compound	functional	remark	work of separation [J/m²]
P4<sub>2</sub>/mnm RuO<sub>2</sub>(101) deposited on Fm-3m TiC(100)	ML-r2SCAN+rVV10	this method failed a lab check	2.40
R-3m Bi<sub>2</sub>Se<sub>3</sub>(0001) deposited on R-3m RbDyS<sub>2</sub>(10-11)	ML-r2SCAN+rVV10	this method failed a lab check	0.24
P4/nmm SrTiN<sub>2</sub>(001) deposited on Pa-3 RuS<sub>2</sub>(100)	ML-r2SCAN+rVV10	this method failed a lab check	0.72
R-3m CaCN<sub>2</sub>(01-12) deposited on P6<sub>3</sub>/mmc WS<sub>2</sub>(0001)	ML-r2SCAN+rVV10	this method failed a lab check	0.33
Cmcm CaPtO3(001) on 4H SiC(11-20)	ML-r2SCAN+rVV10	this method failed a lab check	2.53
Fm-3m Al(111) deposited on F-43m GaP(111)A, coincidence cell 3	ML-r2SCAN+rVV10	this method failed a lab check	1.42
P-6m2 MoP(10-10) deposited on P-3m1 SrZn<sub>2</sub>P<sub>2</sub>(0001)	ML-r2SCAN+rVV10	this method failed a lab check	0.94
Cmcm ScGe(010) deposited on Pmc2<sub>1</sub> InGaN<sub>2</sub>(010) [wurtzite (10-10)]	ML-r2SCAN+rVV10	this method failed a lab check	2.25